Estimates for ideal, clean interfaces

With estimated r2SCAN+rVV10, we obtain for Au(111)/LuPO4(100) (remark: this method failed a lab check: work of separation) a work of separation of 0.58 J/m².
With estimated r2SCAN+rVV10, we obtain for the interface between Al(001) and Ti-terminated PbTiO3(100) (remark: this method failed a lab check: a work of adhesion's change between two substrates) a work of separation of 1.26 J/m².
Calculations on Mo(100)/NdMg2(111) with estimated r2SCAN+rVV10 yield a work of separation of 3.17 J/m².
With estimated r2SCAN+rVV10, we obtain for Ag2F(01-11)/Cu2CdSiS4(010) (remark: this method failed a lab check: work of separation) a work of separation of 0.73 J/m².
With estimated r2SCAN+rVV10, we obtain for V2AlC(0001)/SrAs(10-10) (remark: this method failed a lab check: work of separation) a work of separation of 2.67 J/m².
Calculations on PtSi(101)/CoPt(100) with estimated r2SCAN+rVV10 yield a work of separation of 3.78 J/m².
With estimated r2SCAN+rVV10, we obtain for ScSb(100)/PtGe2(110) a work of separation of 0.99 J/m².
With estimated r2SCAN+rVV10, we obtain for AlTi4N3(0001)/NiAl(110) a work of separation of 4.51 J/m².
With estimated r2SCAN+rVV10, we obtain for Cu2SnTe3(101)/ZrGe2(010) a work of separation of 1.3 J/m².
Calculations on InSb(110)/GdScO3(100) with estimated r2SCAN+rVV10 yield a work of separation of 0.57 J/m².
With estimated r2SCAN+rVV10, we obtain for Na(110) on Al-ended Ti3AlC2(0001) (312 MAX structure) (remark: this method has passed no lab check, and failed one on pairs that react) a work of separation of 1.04 J/m².
Calculations on the interface between Be(0001) and rutile-type SiO2(100) with estimated r2SCAN+rVV10 (remark: this method failed a lab check: a work of adhesion's change between two substrates) yield a work of separation of 0.15 J/m².
With estimated r2SCAN+rVV10, we obtain for R-3m Bi(0001) on Fd-3m ZrW2(100) a work of separation of 2.58 J/m².
Calculations on MnIr(110)/Li2S(111) with estimated r2SCAN+rVV10 (remark: this method failed a lab check: work of separation) yield a work of separation of 1.18 J/m².
Calculations on PrH2(111)/HfC(100) with estimated r2SCAN+rVV10 yield a work of separation of 1.75 J/m².
With estimated r2SCAN+rVV10, we obtain for LiCoO2(0001)/hexagonal MoTe2(0001) a work of separation of 0.5 J/m².